formula & symmetry & functional & result \\
\hline
hexagonal ordered In$_{0.5}$Ga$_{0.5}$Sn$_3$ & P$\bar{6}$, hexagonal & ML-r2SCAN & Drude plasma frequency 7.8 eV \\
monoclinic HgCd$_2$S$_3$ & Cc, monoclinic & ML-DD-r2SCANH with spin-orbit coupling & estimated energy band gap 1.7 eV \\